Machine-learning estimates, not calculations

Q: What does ML-predicted HSE06 give for the P_O-Ti_Al pair in theta-Al2O3 (remark: shallow levels aren't counted)?
A: The energy of the +4/+2 transition below the conduction band bottom is 5.73 eV.

Task: estimate the ML-predicted HSE06 result for the oxygen vacancy paired with a gallium interstitial in β-Ga2O3.
Answer: charge-neutral pair binding energy 1.12 eV

Task: estimate the ML-HSE06 result for substitutional B on the Si site adjacent to substitutional La on the Si site in hafnon, HfSiO4.
Answer: binding energy (positive if they attract) (between neutral defects) 1.74 eV

Task: estimate the ML-HSE06 result for Ba on the Hf sublattice immediately neighbouring one Mn atom in place of a host Hf atom in monoclinic HfO2 (P21/c).
Answer: binding energy of the neutral pair 1.22 eV

Q: What does surrogate r2SCAN give for bismuth migration by the interstitial mechanism in AlAs (F-43m) (zinc-blende, charge -1)?
A: The migration barrier is 1.14 eV.

Q: What does ML-HSE06 give for a complex of the C_Si substitutional defect and the Zn-on-Si substitution at nearest-neighbour separation in ZrSiO4 (I41/amd)?
A: The binding energy (positive if they attract) (between neutral defects) is 0.89 eV.

Q: What does surrogate HSE06 give for the nearest-neighbour pair of the H interstitial and Na at a site normally held by In in zinc-blende InP (F-43m) (remark: shallow levels aren't counted)?
A: The thermodynamic charge transition level (0/-1) from the valence band is 0.13 eV.

Task: estimate the ML-estimated HSE06 result for a nearest-neighbor pair of Re in place of one Si atom and Cd substituting for Si in orthorhombic Si2N2O (remark: shallow levels aren't counted).
Answer: +2/+1 level relative to the VBM 0.67 eV

Q: What does estimated r2SCAN give for boron migration by the vacancy mechanism in Ti (P63/mmc) (hcp, on Ti's site, paired with a vacancy of Ti)?
A: The migration barrier is 1.18 eV.

Task: estimate the surrogate r2SCAN result for the -2 state of O on Si moving with a neighbouring V_Si in 3C-SiC.
Answer: migration barrier 5.78 eV

Task: estimate the ML-estimated HSE06 result for Re substituting for C beside P substituting for C in diamond (remark: shallow levels aren't counted).
Answer: transition level above valence band (+3/+2) 1.2 eV

Q: What does ML-predicted HSE06 give for O substituting for S beside a Ca atom occupying a W site in bulk 2H-WS2?
A: The binding energy of the complex formed via Ca_W(-1) + O_S(0) → Ca_W–O_S(-1) is 0.96 eV.

Q: What does estimated HSE06 give for the 1NN complex of Al at a site normally held by W with Ti occupying one W site in 2H-WSe2?
A: The binding energy for E_F pinned at mid-gap is -0.36 eV.

Task: estimate the ML-HSE06 result for copper at an aluminum site next to a Sc_La substitution in rhombohedral LaAlO3 (remark: shallow levels aren't counted).
Answer: ε(-1/-2) above the valence band maximum 2.91 eV

Q: What does surrogate HSE06 give for S replacing a Ge atom next to a S atom occupying a Si site in SiGe, ordered as zinc blende (the real alloy is random)?
A: The equilibrium binding energy at the conduction band's bottom is 1.8 eV.

Q: What does estimated HSE06 give for Ca on Mo's site next to Se on S's site in molybdenite (MoS2) (P63/mmc)?
A: The pair binding energy (Ca_Mo(-1) + Se_S(0) → Ca_Mo–Se_S(-1)) is 0.12 eV.